Surrogate-model predictions for materials that may not exist (not first-principles results).

(H3O)NO3 (nitric acid monohydrate) in R-3, no. 148 by ML-r2SCAN + spin-orbit coupling => valence spin splitting 0.00 meV
Na3Sr3AlAs4 in P63mc, no. 186 by ML-r2SCAN + spin-orbit coupling => valence spin splitting 0.00 meV
TlBiZn2Cl8 in R-3 by ML-r2SCAN + spin-orbit coupling => valence spin splitting 0.00 meV
C5H11Cl3KO in P-1, no. 2 by ML-r2SCAN + spin-orbit coupling => valence spin splitting 0.00 meV
Sr3TeO6 (strontium orthotellurate) in Fm-3m, no. 225 by ML-r2SCAN + spin-orbit coupling => valence spin splitting 0.00 meV
Ra3B2S6 in C2/c, no. 15 by ML-r2SCAN + spin-orbit coupling => valence spin splitting 0.00 meV
C6H7Cl2N in P-1, no. 2 by ML-r2SCAN + spin-orbit coupling => valence spin splitting 0.00 meV
CaSn2O5 in Pbam, no. 55 by ML-r2SCAN + spin-orbit coupling => valence spin splitting 0.00 meV